Estimated by a model fitted to DFT

Calculations on Re on Hf's site next to W on Hf's site in HfO2 [Pca21] with estimated HSE06 (remark: shallow levels aren't counted) yield a (+1/0) defect level above the top of the valence band of 3.86 eV.

With ML-HSE06, we obtain for the K-F pair (K(C)–F(i)) in 4H-SiC [P6_3mc, hexagonal] (remark: shallow levels aren't counted) a (+2/0) defect level above the top of the valence band of 1.22 eV.